Estimates, from a fitted model

# ML-estimated heat conductivity [W/(m K)]; ML-estimated bulk modulus B [gigapascals]; ML-estimated volume per atom [Å³]
TbNiP | 14.2 118 17.01
Ag3TaS4 (space group I-43m) | 0.72 30.4 23.4
RbPPb2Br8 | 0.335 15.8 32.7
Ca5Al2In6 | 22.7 43.1 26.6
Sb1.6As0.2Bi0.24Se2.96 | 0.59 33.7 27.1
KSbOSe2 | 0.95 19.6 26.6
CeAg4P3 | 4.42 82 18.74
Rb6La2TlCdBr15 | 0.316 15.0 37.4
Ca2B4.6Au0.4H2ClO10 | 2.70 77 10.69
Cu0.45Na0.5In0.98Ga0.02Te2 | 1.11 28.9 32.4
LiY0.99Er0.01F4 | 5.6 81 11.95
ScAl6AgSe11 | 1.19 40.8 24.8
CaHoCuO3Cl | 3.94 88 14.15
TlI3 | 0.444 10.3 41.3
KYH4 | 4.12 28.2 14.88
Cs4TeI8 | 0.326 9.8 49.0